Machine-learning estimates, not calculations

Task: estimate the ML-predicted r2SCAN+rVV10 result for Cmce BaSiN2(010) on Fd-3m La2Zr2O7(110).
Answer: work of separation 0.67 J/m²

Q: What does ML-predicted r2SCAN+rVV10 give for Pt2B(0001) on ditantalum silicide (211)?
A: The work of separation is 4.4 J/m².

Q: What does ML-predicted r2SCAN+rVV10 give for vanadium nitride (100) on Ta2Ni(101)?
A: The work of separation is 3.19 J/m².

Q: What does ML-predicted r2SCAN+rVV10 give for beryllium oxide (10-10) on tin telluride (111)?
A: The work of separation is 0.35 J/m².

Q: What does ML-predicted r2SCAN+rVV10 give for hafnium(0001) on SrPd2(110)?
A: The work of separation is 3.61 J/m².

Task: estimate the ML-predicted r2SCAN+rVV10 result for aluminum(110) on manganese arsenide (10-11).
Answer: work of separation 1.89 J/m²

Task: estimate the ML-predicted r2SCAN+rVV10 result for HfRu(100) on Ti3Se4(10-10).
Answer: work of separation 2.49 J/m²

Q: What does ML-predicted r2SCAN+rVV10 give for Na3AgO2(011) on calcium molybdate (101)?
A: The work of separation is 0.91 J/m².

Task: estimate the ML-predicted r2SCAN+rVV10 result for R-3m Bi2Te3(0001) on P-3m1 SnS2(0001).
Answer: work of separation 0.22 J/m²

Task: estimate the ML-predicted r2SCAN+rVV10 result for V3B2(110) on δ-NbN(100).
Answer: work of separation 3.94 J/m²

Q: What does ML-predicted r2SCAN+rVV10 give for I4/mmm NbPd3(112) on P63/mmc Ti3Al(10-10)?
A: The work of separation is 4.39 J/m².

Task: estimate the ML-predicted r2SCAN+rVV10 result for P4/mmm TaRu(110) on I4/mmm Na4OI2(001) (remark: this method failed a lab check: work of separation).
Answer: work of separation 0.46 J/m²

Q: What does ML-predicted r2SCAN+rVV10 give for CaTi2O4(001) on divanadium carbide (010)?
A: The work of separation is 3.53 J/m².

Q: What does ML-predicted r2SCAN+rVV10 give for titanium monoboride (210) on potassium chloride (100) (remark: this method failed a lab check: work of separation)?
A: The work of separation is 0.73 J/m².

Q: What does ML-predicted r2SCAN+rVV10 give for cesium auride (110) on aluminum antimonide (110)?
A: The work of separation is 0.69 J/m².

Task: estimate the ML-predicted r2SCAN+rVV10 result for molybdenum monoboride (001) on magnesium chloride (0001) (remark: this method failed a lab check: work of separation).
Answer: work of separation 0.31 J/m²

Q: What does ML-predicted r2SCAN+rVV10 give for P63/mmc Nb2GaC(0001) on Pm-3m Pd3Sn(111)?
A: The work of separation is 4.08 J/m².

Task: estimate the ML-predicted r2SCAN+rVV10 result for Im-3m Ta(100) on Fm-3m Al(111).
Answer: work of separation 3.87 J/m²

Task: estimate the ML-predicted r2SCAN+rVV10 result for rhodium monotelluride (10-11) on nickel antimonide (0001).
Answer: work of separation 2.65 J/m²

Q: What does ML-predicted r2SCAN+rVV10 give for the dimolybdenum carbide (111)–nickel(111) interface (remark: this method has passed no lab check, and failed one on pairs that react)?
A: The work of separation is 3.59 J/m².

Q: What does ML-predicted r2SCAN+rVV10 give for tin dioxide (110) on Mg2PN3(100)?
A: The work of separation is 1.1 J/m².

Q: What does ML-predicted r2SCAN+rVV10 give for Fdd2 PtF4(110) on Pnma TaVO5(100)?
A: The work of separation is 1.51 J/m².

Q: What does ML-predicted r2SCAN+rVV10 give for LaRh2(111) on scandium monogermanide (010)?
A: The work of separation is 2.14 J/m².

Q: What does ML-predicted r2SCAN+rVV10 give for titanium disilicide (021) (Cmcm) on Zr2Se(100)?
A: The work of separation is 2.39 J/m².

Q: What does ML-predicted r2SCAN+rVV10 give for SrMg(110) on dititanium carbide (100)?
A: The work of separation is 1.81 J/m².

Task: estimate the ML-predicted r2SCAN+rVV10 result for potassium(100) on zirconium monogermanide (010).
Answer: work of separation 0.88 J/m²

Task: estimate the ML-predicted r2SCAN+rVV10 result for Fm-3m Ir(111) on P4/mcc NbTe4(100).
Answer: work of separation 1.59 J/m²

Q: What does ML-predicted r2SCAN+rVV10 give for calcium chromate (100) on cubic zirconia(111)?
A: The work of separation is 0.93 J/m².

Task: estimate the ML-predicted r2SCAN+rVV10 result for iron rhodium (100) on strontium(0001).
Answer: work of separation 2.45 J/m²

Task: estimate the ML-predicted r2SCAN+rVV10 result for AlB2-type yttrium disilicide (10-11) on YRh2(100).
Answer: work of separation 3.57 J/m²

Task: estimate the ML-predicted r2SCAN+rVV10 result for beryllium telluride (110) on magnesium aluminate (110).
Answer: work of separation 1.46 J/m²

Task: estimate the ML-predicted r2SCAN+rVV10 result for R-3m PdCoO2(0001) on P21/c MoO2(010).
Answer: work of separation 2.7 J/m²